According to ML-r2SCAN+U, SnSrAg2F8 (Cmc2_1, #36) has a gap slope with pressure of -56 meV/GPa. At the ML-r2SCAN meta-GGA level, Na2O (Fm-3m) shows a gap slope with pressure of 79 meV/GPa. According to ML-r2SCAN+rVV10, AgLaTeSe (P2_1, #4) has a gap slope with pressure of -32 meV/GPa. According to ML-r2SCAN+rVV10, Ba4SeS3 (P4/mmm) has a gap slope with pressure of -38 meV/GPa. At the ML-r2SCAN+U level, MgV4O10·4H2O (P-1, #2) shows a gap slope with pressure of -24 meV/GPa. According to ML-r2SCAN+U, V2NiTe2O10 (P-1, #2) has a gap slope with pressure of -32 meV/GPa. According to ML-r2SCAN meta-GGA, Al2Fe4WTi (I4_1/amd, #141) has a gap slope with pressure of 0 meV/GPa. According to ML-r2SCAN meta-GGA, WTaAgO6 (I-4, #82) has a gap slope with pressure of -48 meV/GPa. According to ML-r2SCAN+U, GaFeCuO4 (Pmma, #51) has a gap slope with pressure of -2 meV/GPa. At the ML-r2SCAN meta-GGA level, GdV3O9 (P21/m) shows a gap slope with pressure of 6 meV/GPa. According to ML-r2SCAN+U, Co2FeF9 (C2, #5) has a gap slope with pressure of 0 meV/GPa.